orthorhombic Al₃Nb₄Se₂₄Zr₈ [Pmmn] / ML-r2SCAN / states at the Fermi level 0.256 per eV per atom
rhombohedral Ni₃Se₅Sn [R3m] / ML-r2SCAN / states at the Fermi level 0.385 per eV per atom
tetragonal Pt₇TiTl₂ [I4/mmm] / ML-r2SCAN / states at the Fermi level 0.521 per eV per atom
monoclinic La₄S₂SbSc [P2/m] / ML-r2SCAN+rVV10 / states at the Fermi level 0.680 per eV per atom